At the ML-r2SCAN meta-GGA level, CuAuAl$_4$ (P4/mmm, tetragonal) shows an incompressibility of 111 GPa. According to ML-r2SCAN meta-GGA, AsCu$_3$O$_2$(SeO$_3$)$_2$Cl (Pmmn, orthorhombic) (300 K) has a κ$_L$ (isotopically pure) of 1.51 W/(m·K). At the ML model of a dielectric-dependent hybrid + SOC level, KTaO$_3$/LaAl$_x$Y$_{1-x}$O$_3$ (x = 0.75) on a (001) SrTiO$_3$ substrate (remark: this method failed a lab check) shows a hole barrier from KTaO$_3$ into LaAl$_{0.75}$Y$_{0.25}$O$_3$ of -0.19 eV. At the ML-r2SCAN+rVV10 level, Y$_3$Mn$_3$Cu$_4$Se$_4$S$_4$ (P2$_1$/c, monoclinic) shows an incompressibility of 74 GPa. At the ML-r2SCAN+rVV10 level, amorphous Ge38In11Se40Lu11 (remark: a learned potential made the glass) shows a formation energy per atom (E$_{form}$) of -0.43 eV/atom. According to ML-r2SCAN meta-GGA, a (013) slab of ordered Sn0.5Ge0.5Rh2 (Pnma) has a WF of 4.72 eV. At the ML-r2SCAN+rVV10 level, amorphous silicon hafnium aluminum oxide (Si$_{0.42}$Hf$_{0.4}$Al$_{0.18}$O$_{1.91}$) (remark: a learned potential made the glass) shows a mass density (ρ) of 5.20 g/cm3. According to ML-r2SCAN+rVV10, amorphous Sn50B31Zr14Al5 oxide (remark: a learned potential made the glass) has a mass density (ρ) of 5.21 g/cm3.